Predictions of a model fitted to DFT for possibly hypothetical materials (not simulated directly):

Mo3Gd2O12 (space group No. 60), oxygen interstitial, at the defect's most favorable μ limit | ML-r2SCAN with HSE06 band edges (remark: further charges may be stable) | energy of defect formation with the Fermi level at the gap centre: 2.3 eV
TiWGaN (space group P-6m2) | ML-r2SCAN | unscreened plasma frequency: 4.2 eV
MoSrO4 (space group No. 141), (110) surface plane | ML-r2SCAN | ionization potential: 7.6 eV
Sr3Po2Ge5 (space group No. 62), (210) surface plane | ML-r2SCAN | γ_surf: 0.4 J m-2
amorphous zirconium-aluminum-silicon (73 at.% Zr, 15 at.% Al and 12 at.% Si) | ML-r2SCAN (remark: a learned potential made the glass; the modulus is about 15% above a fully relaxed glass's) | Young's modulus E: 99 GPa
Te dissolved in Pd at 450 K | ML-r2SCAN | segregation free energy at grain boundaries (ΔF_seg): -0.6 eV
amorphous Ti66Zr28Al6 oxide | ML-r2SCAN+rVV10 (remark: a learned potential made the glass) | mass per unit volume: 4.4 g cm⁻³
Co8Ge9Te7 (space group No. 1) | ML-HSE06 | high-frequency dielectric constant ε∞: 22
Hg2Zn3Be6Se10 (space group No. 9) | ML-DD-r2SCANH with spin-orbit coupling | estimated energy gap: 2.6 eV
scheelite-type SrZnF4(101) on tetragonal copper gallium sulfide (101), coincidence cell 2 | ML-r2SCAN+rVV10 with HSE06 band edges | valence band offset Ev(SrZnF4) − Ev(CuGaS2): -4.2 eV
titanium nitride (001)/zirconia(111) (baddeleyite type) interface | ML-r2SCAN+rVV10 (remark: this method failed a lab check) | work of separation: 1.1 J m-2
ZnCs3H5 (space group No. 140), lithium at the zinc position | ML-DD-RSH-CAM (remark: further charges may be stable) | charge-state transition level (0/−1) referenced to the VBM: 1.8 eV
Zn2Ag13 (space group No. 12) | ML-r2SCAN+rVV10 | bulk modulus: 112 GPa
ULi8Se6 (space group No. 148), selenium vacancy defect | ML-DD-RSH-CAM (remark: further charges may be stable) | charge-state transition level (0/−1) referenced to the VBM: 3.4 eV
In0.4375Al0.5625As0.625P0.375/In0.1875Ga0.8125As0.875P0.125 heterojunction on GaSb(001) | ML-HSE06+SOC (remark: this method failed a lab check) | conduction band offset Ec(In0.1875Ga0.8125As0.875P0.125) − Ec(In0.4375Al0.5625As0.625P0.375): -0.6 eV
H4PbCN5O3 (space group No. 2) | ML-r2SCAN+rVV10 | electron effective mass: 4 m₀